Approximate values from a learned model for possibly hypothetical materials

Calculations on Rb2SmP2S7 [C2/c] with ML-r2SCAN+rVV10 shifted to the HSE06 gap yield a birefringence value (Δn) at λ = 589 nm of 0.121.
With ML-r2SCAN, we obtain for the (010) surface plane of Bi2Zr4O11 [C2/c] an estimated surface band gap of 3.25 eV.
With ML-r2SCAN+rVV10, we obtain for Fd-3m MgAl2O4(111) on P4/nmm ThOTe(001), fit 2 a minimum interfacial distance of 2.60 angstrom.
With ML-r2SCAN+rVV10 and r2SCAN, we obtain for Zn4Te2SeS [I-42m] an electron-polaron binding energy Eb of 10 meV.
Calculations on TaZnAl [Imma] with ML-r2SCAN yield an imaginary part of the interband dielectric function at 5 eV of 11.7.
Calculations on RbPaV2O8 [P-3m1] with ML-r2SCAN + SOC yield a r2SCAN+SOC band gap of 3.33 eV.
With ML-r2SCAN, we obtain for Ca2Ga11Si2NiRu2 [Pmma] a σ_abs/V for a small spherical nanoparticle in water at λ = 700–1350 nm of 4.00 μm²/μm³.
Calculations on SrOGe2 [Cmcm] with ML-r2SCAN yield a D(EF) with spin-orbit interaction of 0.194 per eV per atom.
Calculations on CsPb2Br5 [I4/mcm] with ML-r2SCAN+rVV10 yield a mh* (∥ c) of 4.8 mₑ.
Calculations on ZrTaNb14 [Cmmm] with ML-r2SCAN yield a colour parameter L* of 77.2.
Calculations on a vacancy on the nitrogen sublattice (VN) in Ca3InN3 [P21/c] (at the chemical potential limit most favorable to the defect) with ML-r2SCAN with HSE06 band edges (remark: further charges may be stable) yield a defect formation energy at the valence band maximum (q = +1) of -0.24 eV.
With ML-r2SCAN+rVV10 with HSE06 band edges, we obtain for P21/c NdSe2(10-2) on R-3m Ba2NF(01-12), fit 2 (remark: 4f levels left out) a ΔEc (NdSe2 relative to Ba2NF) of -1.12 eV.
With ML-r2SCAN shifted to the HSE06 gap + SOC, we obtain for Cs4TeSe [P4/mmm] a Δn (long-wavelength limit) of 0.0076.
Calculations on Pd2Pt9In [P4/mmm] with ML-r2SCAN yield an imaginary part of the interband dielectric function at 0.75 eV of 90.
Calculations on K2Si4O9 (potassium tetrasilicate) [P-1] with ML-r2SCAN yield a hole Fröhlich coupling constant of 14.6.
With ML-r2SCAN, we obtain for YGaO3 [C2/c] an estimated direct band gap deformation potential ∂Eg,dir/∂ln V of -4.63 eV.